Rough figures, taken from calculations and perturbed at random.

With the approximate r²SCAN functional, the Em (3D) for Sn_i diffusion in gallium phosphide (F-43m, zinc-blende, q=+2) works out to 1.10 eV.
Within the approximate r²SCAN approximation, the Em (3D) for As_i diffusion in germanium (Fd-3m, diamond-cubic, q=+1) takes the value 0.72 eV.
We consider Cl_i diffusion in indium phosphide (F-43m, zinc-blende, q=-1), for which the approximate HSE06 Em (3D) is 1.1 eV.
Here the Em (3D) for N migration by the interstitial mechanism in Nb (Im-3m, bcc) is given by approximate r²SCAN as 1.7 eV.
According to approximate HSE06, the migration barrier height along [0 0 1] for In_i diffusion in hafnia (Pca21, polar orthorhombic, q=+1) equals 1.47 eV.
The energy barrier for migration within the (0 0 1) plane for Cl migration by the vacancy mechanism in WSe2 (P63/mmc, bulk 2H, on Se's site, paired with a vacancy of Se, charge +1), according to approximate HSE06, is 3.5 eV.
In the approximate HSE06 description of Br migration by the interstitial mechanism in Si3N4 (P63/m, β-phase, charge -1), the migration barrier height along [0 0 1] is about 0.21 eV.
[approximate r²SCAN] The Em (3D) for Zr migration by the interstitial mechanism in GaSb (F-43m, zinc-blende, charge +2, unpaired electrons: 2) (remark: If the spin changes on the way, to 0 unpaired electrons, the barrier in r2SCAN could be as low as 1.59 eV) is about 1.75 eV.
Question: For Sn_i diffusion in disilicon dinitride oxide (Cmc21, orthorhombic, q=+2), what is the migration barrier height along [0 0 1] in approximate HSE06? Answer: 1.20 eV.
If approximate HSE06 is used for Zn_i diffusion in ordered Si0.5Ge0.5 (F-43m, ordered zinc-blende, q=+2), the resulting Em (3D) is 0.14 eV.
Estimated Em (3D) for Mg migration by the interstitial mechanism in SnO (P4/nmm, tetragonal, charge +2) (remark: r2SCAN's barrier changed by +0.50 eV from the smaller supercell to the larger, so it may not be converged in the cell's size) (approximate r²SCAN): 1.78 eV.
Going by approximate r²SCAN, the Em (3D) for vacancy-mediated Ca diffusion on the Zn sublattice in zinc sulphide (F-43m, zinc-blende, q=-2) (remark: The r2SCAN search in 216 sites also met a path whose top is at only about 1.3 eV) should be 1.55 eV.
Approximate HSE06 predicts the migration barrier height along [1 0 0] for Zr migration by the interstitial mechanism in HfO2 (P21/c, monoclinic, charge +4) to be about 2.32 eV.
Checked the approximate HSE06 Em (3D) for Pd_i diffusion in carbon (Fd-3m, diamond-cubic, q=0) and got about 3.87 eV.
According to approximate r²SCAN, the Em (3D) for N migration by the interstitial mechanism in MgO (Fm-3m, rock-salt, charge +1, unpaired electrons: 2) equals 2.3 eV.
